Surrogate-model predictions

| Compound | Symmetry | Case | Method | Remark | Result |
|---|---|---|---|---|---|
| diamond cubic silicon | - | Ge–Pt complex (Ge_Si–Pt_Si) | ML-HSE06 | - | binding energy (positive if they attract) (between neutral defects) 0.1 eV |
| monoclinic zirconium oxide | - | F–P complex (F_O–P_Zr) | ML-predicted HSE06 | - | binding energy (positive if they attract) (F_O(+1) + P_Zr(+1) → F_O–P_Zr(+2)) 0.26 eV |
| 3C-SiC | F-43m | Mg on Si's site next to Se on Si's site | estimated HSE06 | shallow levels aren't counted | transition level above valence band (+1/0) 0.36 eV |
| monoclinic gallia | - | In–Sr complex (In_Ga–Sr_Ga) | ML-estimated HSE06 | - | binding energy (positive if they attract) (between neutral defects) 0 eV |
| zinc-blende CdTe | F-43m | As on Cd's site next to Mg on Cd's site | ML-estimated HSE06 | - | binding energy (positive if they attract) (between neutral defects) 0.15 eV |
| wurtzite aluminum nitride | P6_3mc, hexagonal | B–Na complex (B_Al–Na_Al) | estimated HSE06 | shallow levels aren't counted | transition level above valence band (-1/-2) 2.12 eV |
| hafnium orthosilicate | I4_1/amd, tetragonal | Se_i diffusion, zircon-type, 4+ charge state | ML-estimated r2SCAN | - | migration barrier 2.04 eV |
| β-silicon nitride | - | C–Se complex (C_N–Se_N) | ML-estimated HSE06 | - | binding energy (positive if they attract) (between neutral defects) 3.61 eV |
| yttrium oxyfluoride | R-3m, rhombohedral | Sb_i diffusion, rhombohedral, 1- charge state | estimated r2SCAN | - | migration barrier 1.14 eV |
| anatase titania | I4_1/amd, tetragonal | Be–Ga complex (Be_Ti–Ga_Ti) | ML-HSE06 | shallow levels aren't counted | transition level above valence band (+1/0) 0.88 eV |
| HZO | Pc, monoclinic | Ti–F complex (Ti_Hf–F_i), ordered arrangement of the alloy atoms | ML-HSE06 | - | binding energy (positive if they attract) (Fermi level at mid-gap) 0.22 eV |
| α-aluminium oxide | - | Ge–Li complex (Ge_Al–Li_Al) | ML-estimated HSE06 | shallow levels aren't counted | transition level above valence band (+2/+1) 0.39 eV |
| 2H-WSe2 | P63/mmc | Sr on W's site next to a vacancy of Se | ML-predicted HSE06 | shallow levels aren't counted | transition level above valence band (-1/-2) 1.09 eV |
| α-stannous oxide | P4/nmm, tetragonal | Ga–Sb complex (Ga_Sn–Sb_Sn) | ML-estimated HSE06 | shallow levels aren't counted | transition level above valence band (+1/0) 0.03 eV |
| rutile germanium oxide | P4_2/mnm, tetragonal | N–Na complex (N_O–Na_Ge) | surrogate HSE06 | - | binding energy (positive if they attract) (N_O(0) + Na_Ge(0) → N_O–Na_Ge(0)) 2.01 eV |
| polar orthorhombic hafnium dioxide | Pca2_1, orthorhombic | Al–Mo complex (Al_Hf–Mo_Hf) | ML-estimated HSE06 | shallow levels aren't counted | transition level above valence band (-4/-5) 5.62 eV |
| cubic gallium(III) arsenide | - | Al–Ga complex (Al_Ga–Ga_As) | ML-HSE06 | shallow levels aren't counted | transition level above valence band (-1/-2) 0.87 eV |
| 3C-gallium(III) phosphide | - | Li–Se complex (Li_Ga–Se_P) | ML-predicted HSE06 | - | binding energy (positive if they attract) (between neutral defects) 3.03 eV |
| alpha-quartz silicon dioxide | - | Al–Si complex (Al_Si–Si_i) | estimated HSE06 | - | binding energy (positive if they attract) (between neutral defects) 4.73 eV |
| carbon | Fd-3m, cubic | Br_i diffusion, diamond-cubic, 3+ charge state | surrogate r2SCAN | - | migration barrier 5.4 eV |
| zinc-blende ZnS | F-43m | Ga on Zn's site next to interstitial H | ML-predicted HSE06 | - | binding energy (positive if they attract) (Ga_Zn(+1) + H_i(-1) → Ga_Zn–H_i(0)) 1.04 eV |
| yttrium(III) oxide | Ia-3, cubic | Cd_i diffusion, bixbyite, 2+ charge state | ML-estimated r2SCAN | - | migration barrier 0.98 eV |
| Cu2O | Pn-3m | Hf migration by the interstitial mechanism, cuprite, charge +1 | ML-HSE06 | - | migration barrier 0.85 eV |
| wurtzite GaN | P63mc | W on Ga's site next to interstitial F | ML-HSE06 | - | binding energy (positive if they attract) (between neutral defects) 3.15 eV |